Neural-network predictions (not simulated directly):

At the ML-r2SCAN+rVV10 level, ZnO–SnO₂–GeO₂ glass (53 mol% ZnO, 35 mol% SnO₂, 12 mol% GeO₂) (remark: a learned potential made the glass) shows a formation energy of -1.67 eV/atom.
According to ML-DFT (r2SCAN), glassy Fe₇₈Zr₅B₁₇ (at.%) (remark: a learned potential made the glass) has a formation energy of 0.03 eV/atom.
According to ML-r2SCAN+rVV10, amorphous Si46Ca25B21Y8 oxynitride with 39% N (remark: a learned potential made the glass) has a formation energy of -2.33 eV/atom.
According to ML-r2SCAN+rVV10, B₂O₃-Al₂O₃-La₂O₃ glass (molar ratio 85:11:4) (remark: a learned potential made the glass) has a formation energy of -2.68 eV/atom.
According to ML-r2SCAN+rVV10, SiO₂–PbO–TiO₂ glass (53 mol% SiO₂, 31 mol% PbO, 16 mol% TiO₂) (remark: a learned potential made the glass) has a formation energy of -2.67 eV/atom.
According to ML-r2SCAN+rVV10, ZrO₂–PbO glass (57 mol% ZrO₂, 43 mol% PbO) (remark: a learned potential made the glass) has a formation energy of -2.81 eV/atom.
At the ML-DFT (r2SCAN) level, glassy W₇₂La₂₈ (at.%) (remark: a learned potential made the glass) shows a formation energy of 0.47 eV/atom.
At the ML-r2SCAN+rVV10 level, amorphous Si59Hf41 oxide (remark: a learned potential made the glass) shows a formation energy of -3.23 eV/atom.
At the ML-r2SCAN+rVV10 level, amorphous Nb58Si42 oxide (remark: a learned potential made the glass) shows a formation energy of -2.88 eV/atom.
According to ML-DFT (r2SCAN), glassy Fe₇₃Nb₂₀Ta₇ (at.%) (remark: a learned potential made the glass) has a formation energy of 0.15 eV/atom.
At the ML-r2SCAN+rVV10 level, TiO₂–Bi₂O₃–BaO glass (75.9 mol% TiO₂, 20.5 mol% Bi₂O₃, 3.6 mol% BaO) (remark: a learned potential made the glass) shows a formation energy of -2.74 eV/atom.
According to ML-r2SCAN+rVV10, SiO₂–Ga₂O₃–WO₃–ZnO glass (45 mol% SiO₂, 18.3 mol% Ga₂O₃, 20.1 mol% WO₃, 16.6 mol% ZnO) (remark: a learned potential made the glass) has a formation energy of -2.35 eV/atom.
According to ML-r2SCAN+rVV10, ZrO₂–Ta₂O₅ glass (95.3 mol% ZrO₂, 4.7 mol% Ta₂O₅) (remark: a learned potential made the glass) has a formation energy of -3.61 eV/atom.
At the ML-r2SCAN+rVV10 level, amorphous P38S56Te6 (remark: a learned potential made the glass) shows a formation energy of -0.10 eV/atom.
According to ML-r2SCAN+rVV10, As₄₂Te₈Se₅₀ glass (at.%) (remark: a learned potential made the glass) has a formation energy of -0.01 eV/atom.
According to ML-r2SCAN+rVV10, amorphous P9As8Se63Si20 (remark: a learned potential made the glass) has a formation energy of -0.22 eV/atom.
At the ML-r2SCAN+rVV10 level, amorphous Al57La27Y16 oxide (remark: a learned potential made the glass) shows a formation energy of -3.49 eV/atom.
At the ML-r2SCAN+rVV10 level, HfO₂–SiO₂–P₂O₅ glass (88.1 mol% HfO₂, 8.3 mol% SiO₂, 3.6 mol% P₂O₅) (remark: a learned potential made the glass) shows a formation energy of -3.57 eV/atom.
According to ML-DFT (r2SCAN), glassy Co₄₆Bi₁₃Al₆Si₃₅ (at.%) (remark: a learned potential made the glass) has a formation energy of -0.07 eV/atom.
According to ML-r2SCAN+rVV10, B₄C₃₁H₆₅ glass (mass density 1.763 g cm⁻³) (remark: a learned potential made the glass) has a formation energy of -0.24 eV/atom.
At the ML-r2SCAN+rVV10 level, Lu₀.₈₃Ta₀.₁₇O₀.₉₈N₀.₄₆ glass (remark: a learned potential made the glass) shows a formation energy of -2.96 eV/atom.
According to ML-r2SCAN+rVV10, Ta₂O₅–SiO₂–HfO₂ glass (22 mol% Ta₂O₅, 42.7 mol% SiO₂, 35.4 mol% HfO₂) (remark: a learned potential made the glass) has a formation energy of -3.17 eV/atom.
At the ML-r2SCAN+rVV10 level, Si₀.₇₉B₀.₂₁O₀.₂₉N₁.₀₇ glass (remark: a learned potential made the glass) shows a formation energy of -1.35 eV/atom.
At the ML-r2SCAN+rVV10 level, S₈₀As₂₀ glass (remark: a learned potential made the glass) shows a formation energy of 0.03 eV/atom.
At the ML-r2SCAN+rVV10 level, GeO₂–ZnO–SiO₂–Ga₂O₃ glass (56.4 mol% GeO₂, 30.8 mol% ZnO, 10.3 mol% SiO₂, 2.6 mol% Ga₂O₃) (remark: a learned potential made the glass) shows a formation energy of -1.84 eV/atom.
At the ML-DFT (r2SCAN) level, glassy Co₄₆Ta₂₂B₃₂ (at.%) (remark: a learned potential made the glass) shows a formation energy of -0.16 eV/atom.
According to ML-r2SCAN+rVV10, Zn₂₂Sb₄₆Se₃₂ glass (at.%) (remark: a learned potential made the glass) has a formation energy of -0.20 eV/atom.
According to ML-r2SCAN+rVV10, Al₀.₄₉Si₀.₂₉Sc₀.₂₂O₀.₆₆N₀.₆₆ glass (remark: a learned potential made the glass) has a formation energy of -2.28 eV/atom.
At the ML-r2SCAN+rVV10 level, amorphous Si87Zr7Nd6 oxide (remark: a learned potential made the glass) shows a formation energy of -3.05 eV/atom.
At the ML-r2SCAN+rVV10 level, amorphous P24Li40N36 at 2.576 g/cm³ (remark: a learned potential made the glass) shows a formation energy of -0.88 eV/atom.
At the ML-r2SCAN+rVV10 level, HfO₂–ZrO₂–SrO glass (53 mol% HfO₂, 41 mol% ZrO₂, 6 mol% SrO) (remark: a learned potential made the glass) shows a formation energy of -3.70 eV/atom.
At the ML-r2SCAN+rVV10 level, SiO₂–ZrO₂–Y₂O₃ glass (70.7 mol% SiO₂, 20.7 mol% ZrO₂, 8.7 mol% Y₂O₃) (remark: a learned potential made the glass) shows a formation energy of -3.22 eV/atom.